# Properties predicted by machine learning for possibly hypothetical materials (not simulated directly)

With ML-r²SCAN, we obtain for Mg$_3$Zr$_4$ZnO$_{12}$ in P2$_1$ a mean LO phonon frequency ω$_{LO}$ of 75.7 meV. Calculations on Zr2As2SbTe in P4mm with ML-r²SCAN yield a total magnetic moment per atom of 0.000 μ_B/atom. With ML-r²SCAN, we obtain for Li$_4$CrH$_6$Pt$_2$Au$_2$ in Immm an intensity reflection coefficient at 633 nm of 48.8 %. Calculations on Ba$_{20}$Ag$_{33}$ in Cm with ML-r2SCAN+rVV10 yield a cohesive energy of 3.02 eV/atom.